Machine-learning estimates, not calculations

the LaCu$_2$(0001) (P6/mmm)/TaTe$_2$(20$\bar{1}$) (C2/m) interface was studied in ML-predicted r2SCAN+rVV10, where its work of separation per unit area equals 1.57 J/m².